Task: estimate the ML model of the study of adsorption in HSE06+D4 (starting from r2SCAN+rVV10's structures) result for a (100)-oriented surface of Ca₃HgTe₄ (P4̄3m, No. 215).
Answer: CO adsorption energy (HSE06+D4) -0.36 eV

Q: What does ML-r2SCAN+rVV10 give for P63/mmc Lu(0001) on I41/amd YPO4(100) (remark: this method failed a lab check)?
A: The ideal work of separation is 1.48 J/m2.

Q: What does ML-DFT (r2SCAN) give for the largely disordered CaAl/a-SiO₂ interface (remark: a learned potential made the glass; this method failed a lab check)?
A: The gate electrode EWF is 2.94 eV.

Task: estimate the ML-DFT (r2SCAN) result for the (11-23) surface of Li2Pd2Ge (R-3m).
Answer: E_vac − E_F 3.59 eV

Q: What does ML-DFT (r2SCAN) give for a (201)-oriented surface of B₂CoMn₂ (Cmmm, No. 65)?
A: The surface energy per unit area is 2.44 J/m2.

Task: estimate the ML-r2SCAN+rVV10 result for a dilute Al solute in Bi (R3̄m, No. 166).
Answer: dissolution energy from the elemental solute 0.83 eV

Q: What does ML-DFT (r2SCAN) give for B₂CHf₂ (P6₃/mmc, No. 194)?
A: The shear modulus μ is 222 GPa.

Task: estimate the ML-r2SCAN+U result for Cu₈LaLi₁₅O₂₄ (C2, No. 5).
Answer: shear modulus μ 56 GPa

Q: What does ML-r2SCAN with HSE06 band edges give for the oxygen self-interstitial in AlGaO₃ (R3̄, No. 148) (in the growth that favours it most) (remark: further charges may be stable)?
A: The formation energy (E_F = E_g/2) is 4.61 eV.

Task: estimate the ML-r2SCAN+rVV10 result for Rh(111) on TaN-ended TaN(0001) (ε-TaN structure) (remark: this method failed a lab check).
Answer: ideal work of separation 2.88 J/m2

Q: What does ML-r2SCAN+rVV10 give for a (101)-oriented surface of AsBaCo₂Ge (I4mm, No. 107)?
A: The surface energy per unit area is 1.18 J/m2.

Q: What does ML-DFT-PBEsol give for GdAu2P2 (P4/nmm)?
A: The electron-phonon resistivity at 300 K is 44.4 μΩ cm.

Q: What does ML-hybrid DFT (HSE06) give for Cu₂Fe₂OS₅V (R3̄m, No. 166)?
A: The enthalpy of formation is -0.81 eV atom⁻¹.

Q: What does an ML model of a dielectric-dependent hybrid + SOC give for the β-Al₀.₇₅In₀.₅Ga₀.₇₅O₃/β-AlIn₀.₅Ga₀.₅O₃ heterojunction grown on β-Al₁.₂₅In₀.₅Ga₀.₂₅O₃(001) (remark: this method failed a lab check)?
A: The valence band lineup (β-Al₀.₇₅In₀.₅Ga₀.₇₅O₃ measured from β-AlIn₀.₅Ga₀.₅O₃) is 0.08 eV.

Task: estimate the ML-hybrid DFT (HSE06) result for Ba₂Cl₆Mn (P2₁/c, No. 14).
Answer: high-frequency dielectric constant 3.03

Task: estimate the ML-DFT (r2SCAN) result for BeLa₃S₇Sb (P6₃, No. 173).
Answer: average linear thermal expansion coefficient at 300 K 12.3 10⁻⁶/K

Q: What does ML-DFT (r2SCAN) give for the (11-1) surface of Cr5Cs2 (C2/c)?
A: The E_vac − E_F is 2.14 eV.

Q: What does ML-DFT (r2SCAN) give for the neutral titanium vacancy in O₄TiZn₂ (I4̄2d, No. 122) (Ti-rich)?
A: The E_form is 14.12 eV.

Q: What does ML-PBE0 give for CaO₄Y₂ (Pnma, No. 62)?
A: The high-frequency dielectric constant is 3.65.

Q: What does ML-DFT (r2SCAN) give for FNa (I422, No. 97)?
A: The high-frequency dielectric constant is 1.89.

Q: What does ML-DFT (r2SCAN) give for the (010) surface of Ca2Gd2O5 (Cmcm)?
A: The valence band maximum below the vacuum level is 4.88 eV.

Task: estimate the ML-DFT (r2SCAN) result for LaNdAl5V3O18 (R32).
Answer: electron effective mass m* 12.1 m_0

Task: estimate the ML-r2SCAN+rVV10 result for the (0001) surface of GaPO3 (R-3).
Answer: valence band maximum below the vacuum level 5.93 eV

Q: What does ML-r2SCAN on a learned potential's paths give for nickel diffusing interstitially in NiTe (P6₃/mmc, No. 194) (path: the easiest)?
A: The activation barrier for hopping is 0.63 eV.

Q: What does ML-BEEF-vdW, on RPBE's structures give for a (0001)-oriented surface of Mn₂O₆Pb (P3̄1m, No. 162)?
A: The BEEF-vdW adsorption energy of CO is -0.64 eV.

Task: estimate the ML-r2SCAN+rVV10 result for Mo and N on each other's sites in MoH7AgN9 (C2/c) (charge: 0).
Answer: antisite pair formation energy (nearby sites) 6.34 eV

Q: What does ML-r2SCAN+rVV10 give for P-6m2 GaSe(0001) on Fm-3m RbCl(100) (remark: this method failed a lab check)?
A: The ideal work of separation is 0.19 J/m2.

Q: What does ML-DFT (r2SCAN) give for IO₆RhSr (P3̄1c, No. 163)?
A: The effective mass (holes) is 7.8 m_0.

Q: What does ML-DFT (r2SCAN) give for a dilute Mg solute in bcc Nb?
A: The dissolution energy from the elemental solute is 0.73 eV.

Q: What does ML-DFT (r2SCAN) give for Y3Au4P2 (C2/m)?
A: The plasma energy is 3.39 eV.

Q: What does ML-r2SCAN+U give for Na4Hf2MgCdO8 (C2/m)?
A: The shear modulus μ is 66 GPa.

Task: estimate the ML-r2SCAN+rVV10 result for Ba3As2F (C2/c).
Answer: effective mass (holes) 2.46 m_0